Estimates, from a fitted model

For each compound: ML-estimated enthalpy of formation from the elements [eV/atom]; ML-estimated Young modulus [GPa]; ML-estimated Debye temperature [K]
MgH4(IO)2 = -1.2 22.0 193
LuGa2 = -0.63 130 282
P0.99Sb0.01 = -0.02 49.9 304
Cs3AgO2 = -1.1 22.7 131
Zn5Mo2O11 = -1.9 96 370
SnTe2 = -0.21 36.7 153
CuAsO = -0.64 62 266
NbSe1.4O0.6 = -1.4 74 226
AlN0.9C0.1 = -1.5 314 944
Sr3Si13Rh4 = -0.55 148 414
AlAg3 = -0.09 80 228
PrFe2 = -0.01 78 241
AsNO (I-42d) = -0.46 68 348
LiPrF4 = -4.0 88 373
CaSb2(H4S3)6 = -0.32 14.9 222
ZrBiSe2Cl15 = -0.9 15.7 151
LaCo0.4Fe0.6O2.992 = -2.8 182 424
TiBr0.56N0.44 = -1.5 107 330
NbRh2 = -0.43 302 393
CsH2IO (Pm-3m) = -1.3 14.2 131
Co2Ta3O8 = -2.5 200 415
BaYB4C2 = -0.47 211 578
Ho0.05Er0.95Si = -0.9 165 359
Se3Ru2 = -0.43 153 310
K3TbGaH9 = -0.40 36.4 317
LiMoO4 = -2.0 56 343
BiPd2 = -0.30 73 175
CsSrH3 (Pm-3m) = -0.48 33.7 227
POF = -2.2 17.1 218
PN0.2781O0.6489 = -1.1 48.0 365
Zr5Bi3 = -0.58 107 198
Sb2Se5 (R3c) = -0.17 25.7 158